Estimates, from a fitted model

Each compound, then its ML-estimated band gap [eV]
NaSnAsSe5 = 1.6
Mg0.99Zn0.01Te = 3.5
CoN2 = 1.2
LiCu3Ge0.05Ti0.95Se4 = 1.8
Hg3AsS4Br0.99F0.01 = 2.4
Sr2H7Ga = 3.4
Mg0.05Hg0.95Te = 0.18
BaAl0.4Fe1.6O4 = 2.3